crystal & functional & remark & formation energy E_f [eV per atom] \\
\hline
glassy MgAlTaOx (Mg:Al:Ta = 39:38:23) & ML-DFT-r2SCAN & a learned potential made the glass & -3.00 \\